Output of a DFT surrogate for materials that may not exist (not simulated directly)

We ran ML-r2SCAN+rVV10 and HSE06 on monoclinic C₆H₈CoO₄ (C2/c, no. 15) and found that its static permittivity is 4.0.

When CaAl4O7 (C2/c) is calculated with ML-DFT-r2SCAN, the static permittivity is 8.

When rhombohedral Bi₂Lu₂Te₂O₉Cl₂ (R3c, no. 161) is calculated with ML-r2SCAN+U and HSE06, the static permittivity is 19.

We ran ML-DFT-r2SCAN on monoclinic strontium tellurite (SrTeO₃) (P2₁, no. 4) and found that its static permittivity is 10.